{"compound": "cubic Cs₂InMoCl₆", "space_group": "No. 225", "method": "ML-r²SCAN+U+rVV10", "valence-band separation Ev1 − Ev2 within the VBM spin channel [eV]": 0.417}
{"compound": "orthorhombic V₃ZnSb₃Pt₂O₈", "space_group": "No. 62", "method": "ML-r²SCAN+U", "valence-band separation Ev1 − Ev2 within the VBM spin channel [eV]": 0.003}
{"compound": "monoclinic SrMo₂O₂F₇", "space_group": "No. 8", "method": "ML-r²SCAN+U", "valence-band separation Ev1 − Ev2 within the VBM spin channel [eV]": 0.099}
{"compound": "rhombohedral Fe₇As₃P₆Se₃₃O₃₀", "space_group": "No. 146", "method": "ML-r²SCAN+U", "valence-band separation Ev1 − Ev2 within the VBM spin channel [eV]": 0.015}
{"compound": "monoclinic RbEu(TeO₄)₂", "space_group": "No. 15", "method": "ML-r²SCAN", "valence-band separation Ev1 − Ev2 within the VBM spin channel [eV]": 0.000}
{"compound": "Ba3MnBi2O8", "space_group": "P-3m1", "method": "ML-r²SCAN+U", "valence-band separation Ev1 − Ev2 within the VBM spin channel [eV]": 0.020}
{"compound": "RbK2GdBr6", "space_group": "C2/m", "method": "ML-r²SCAN", "valence-band separation Ev1 − Ev2 within the VBM spin channel [eV]": 0.012}
{"compound": "monoclinic Sr₂LaRuO₆", "space_group": "No. 14", "method": "ML-r²SCAN", "valence-band separation Ev1 − Ev2 within the VBM spin channel [eV]": 0.038}
{"compound": "tetragonal SrCoCl₄", "space_group": "No. 141", "method": "ML-r²SCAN+U+rVV10", "valence-band separation Ev1 − Ev2 within the VBM spin channel [eV]": 0.005}
{"compound": "NiBi2(PO4)3", "space_group": "P-1", "method": "ML-r²SCAN+U", "valence-band separation Ev1 − Ev2 within the VBM spin channel [eV]": 0.045}
{"compound": "cubic Ta₂Zn₄GaFeO₁₂", "space_group": "No. 225", "method": "ML-r²SCAN+U", "valence-band separation Ev1 − Ev2 within the VBM spin channel [eV]": 0.004}
{"compound": "Cs2Np2ZrS6", "space_group": "P-1", "method": "ML-r²SCAN+rVV10", "valence-band separation Ev1 − Ev2 within the VBM spin channel [eV]": 0.023}
{"compound": "triclinic BaLaZnRuO₆", "space_group": "No. 1", "method": "ML-r²SCAN", "valence-band separation Ev1 − Ev2 within the VBM spin channel [eV]": 0.027}
{"compound": "orthorhombic NaCoMnO₄", "space_group": "No. 74", "method": "ML-r²SCAN+U", "valence-band separation Ev1 − Ev2 within the VBM spin channel [eV]": 0.061}
{"compound": "monoclinic BaLaMnSbO₆", "space_group": "No. 7", "method": "ML-r²SCAN+U", "valence-band separation Ev1 − Ev2 within the VBM spin channel [eV]": 0.006}
{"compound": "monoclinic MnGeCl₄", "space_group": "No. 15", "method": "ML-r²SCAN+U", "valence-band separation Ev1 − Ev2 within the VBM spin channel [eV]": 0.030}
{"compound": "Mg4Mn3Nb2S2O16", "space_group": "Pnma", "method": "ML-r²SCAN+U", "valence-band separation Ev1 − Ev2 within the VBM spin channel [eV]": 0.002}
{"compound": "trigonal Cs₉Li₉MnCd₆Br₃₂", "space_group": "No. 164", "method": "ML-r²SCAN+U+rVV10", "valence-band separation Ev1 − Ev2 within the VBM spin channel [eV]": 0.031}
{"compound": "monoclinic SH₇CuN₉", "space_group": "No. 15", "method": "ML-r²SCAN+rVV10", "valence-band separation Ev1 − Ev2 within the VBM spin channel [eV]": 0.012}
{"compound": "monoclinic AgIr(SO₄)₂", "space_group": "No. 12", "method": "ML-r²SCAN+U", "valence-band separation Ev1 − Ev2 within the VBM spin channel [eV]": 0.181}
{"compound": "triclinic CuOs₂F₁₂", "space_group": "No. 2", "method": "ML-r²SCAN+U", "valence-band separation Ev1 − Ev2 within the VBM spin channel [eV]": 0.031}
{"compound": "In3CrF6", "space_group": "P4/mnc", "method": "ML-r²SCAN+U", "valence-band separation Ev1 − Ev2 within the VBM spin channel [eV]": 0.025}
{"compound": "MnSnCl4", "space_group": "C2/m", "method": "ML-r²SCAN+U+rVV10", "valence-band separation Ev1 − Ev2 within the VBM spin channel [eV]": 0.283}
{"compound": "monoclinic V₃TeBr₇", "space_group": "No. 8", "method": "ML-r²SCAN+U+rVV10", "valence-band separation Ev1 − Ev2 within the VBM spin channel [eV]": 0.023}